# A fitted model's guesses

ML-r2SCAN+rVV10 with HSE06 band edges gives the cubic AgBr(100)/tetragonal Sr4As2O(001) heterojunction a conduction offset (film less substrate) of -0.65 eV.
ML-r2SCAN+rVV10 with HSE06 band edges gives P63/mmc BN(0001) on I4/mmm Sr4P2O(001) a conduction offset (film less substrate) of 0.40 eV.
ML-r2SCAN+rVV10 with HSE06 band edges gives the hexagonal BN(0001)/tetragonal BPO4(100) heterojunction a conduction offset (film less substrate) of 1.71 eV.
ML-r2SCAN+rVV10 with HSE06 band edges gives the tetragonal Ca4P2O(110)/cubic Ge(100) heterojunction a conduction offset (film less substrate) of 0.40 eV.
ML-r2SCAN+rVV10 with HSE06 band edges predicts that the rhombohedral Ba3V2O8(01-12)/cubic AlSb(110) heterojunction has a conduction offset (film less substrate) of 0.05 eV.
ML-r2SCAN+rVV10 with HSE06 band edges gives the trigonal Ge2Sb2Te5(0001)/cubic NbRuSb(110) heterojunction a conduction offset (film less substrate) of -0.47 eV.
ML-r2SCAN+rVV10 with HSE06 band edges gives the tetragonal BaHI(001)/hexagonal CdSe(11-20) heterojunction a conduction offset (film less substrate) of 1.99 eV.
ML-r2SCAN+rVV10 with HSE06 band edges predicts that the rhombohedral BaTiO3(11-20)/tetragonal K2HgO2(001) heterojunction has a conduction offset (film less substrate) of -0.98 eV.